Estimates, from a fitted model

Each compound, then its ML-estimated refractive index n
H2Se, 1.84
As1 H1 Na1 O3 Tl1, 1.88
O5 Rb1 Ti1 V1, 2.04
K0.91Na0.09AlSiO4, 1.53
B4 Cr1 H6 O6, 1.61
F4 H12 N2 O2 Sr1, 1.43
Ca2 Ir1 S6 Sr2, 2.41
KAlH<sub>2</sub>CO<sub>5</sub>, 1.54